Machine-learning estimates, not calculations

[ML-estimated r2SCAN] bixbyite In2O3, W atom at an interstitial site in the +6 charge state: kinetic barrier to long-range diffusion = 1.8 eV